SnSr2O2 (space group I4/mmm), single Sr ↔ Sn site swap, charge: 0
functional: ML-r²SCAN
E_f (close antisite pair): 4.4 eV

junction between In0.1875Ga0.8125As0.1875P0.8125 and AlAs1−xPx (x = 0.9375) on GaAs(110)
functional: ML-HSE06+SOC
remark: this method failed a lab check
barrier height for holes going from the first layer to the second layer: 0.6 eV

ErNbN2 (space group P63/mmc)
functional: ML-r²SCAN
electronic contribution to the dielectric constant: 18

W4PtMo2Bi4 (space group P4mm), (001) slab
functional: ML-r2SCAN+rVV10
electron work function: 3.9 eV

Ir8Tc (space group I4/mmm), (001) slab
functional: ML-GGA-PBEsol
electron work function: 5.2 eV

trigonal MgCl2(0001) deposited on tetragonal BaTiO3(210)
functional: ML-r2SCAN+rVV10 with HSE06 band edges
barrier height for holes going from the film to the substrate: -3.0 eV

Li2Mn3TiO8 (space group C2/m), (11-1) surface, from the bulk band edges
functional: ML-r2SCAN+U
ionization energy: 4.9 eV

Mo7InCdPS9 (space group P3m1)
functional: ML-r2SCAN and r2SCAN+rVV10
electronic contribution to the dielectric constant: 13

Bi2Ca7S10 (space group P1), migration of the Ca vacancy, ion charge: 1, path: the easiest
functional: ML-HSE06 on a learned potential's paths
activation energy for migration: 1.2 eV

a-Y0.7Mg0.3O1.35
functional: ML-HSE
remark: a learned potential made the glass
estimated band gap including tail states: 4.7 eV

a-As18Se55Zn27
functional: ML-r²SCAN
remark: a learned potential made the glass
static k value: 12

Mg3ZnIn8S16 (space group Pm)
functional: ML-r²SCAN
direction-averaged phonon thermal conductivity of the isotopically pure crystal at 300 K from the Boltzmann transport equation with r2SCAN: 4 W m⁻¹ K⁻¹

InOsFeO6 (space group P42nm)
functional: ML-r2SCAN+U
B0: 191 GPa

Sc3RuC4 contact to AlN(10-10)
functional: ML-r2SCAN with HSE06 band edges
remark: this method failed a lab check
n-type Schottky barrier: 2.6 eV

Ba24AuZr5O36 (space group P1)
functional: ML-r²SCAN
low-frequency dielectric constant: 23

a-P2O5/InGaAs2
functional: ML-r2SCAN with hybrid band edges
remark: a learned potential made the glass; this method failed a lab check
barrier height for electrons going from the semiconductor to the insulator: 4.8 eV